Task: estimate the ML-r2SCAN+rVV10 result for WB(001) [I41/amd] covered by Zr(0001) [P63/mmc] (remark: this method failed a lab check).
Answer: interface separation energy 4.91 J m⁻²

Task: estimate the ML-r2SCAN result for one barium and one lanthanum atom with their lattice sites swapped in BaLa3In (space group P4/mnc) (charge: 0).
Answer: E_f (close antisite pair) 0.03 eV

Task: estimate the ML-r2SCAN result for TaP (space group P4mm).
Answer: mean linear CTE at 300 K 5.3 10⁻⁶/K

Q: What does ML-r2SCAN give for Mg9Te4Pd9Rh3 (space group P21/m)?
A: The B0 is 99 GPa.

Task: estimate the ML-r2SCAN with HSE06 band edges result for a fluorine dopant on an oxygen site (F_O) in YCuO2 (space group R-3m) (optimal growth conditions for forming the defect) (remark: further charges may be stable).
Answer: energy of defect formation with the Fermi level at the gap centre 2.27 eV

Task: estimate the ML-r2SCAN result for the (110) surface of Ir3V2O10 (space group P42/mnm).
Answer: CO adsorption energy using the regularized-restored SCAN (r²SCAN) functional -2.15 eV

Q: What does ML-r2SCAN+rVV10 give for amorphous Si18Zr71Se11 (remark: a learned potential made the glass)?
A: The modulus of elasticity in tension is 106 GPa.

Q: What does ML-r2SCAN give for CaRhInGa (space group C2/m)?
A: The estimated bandgap is 0.00 eV.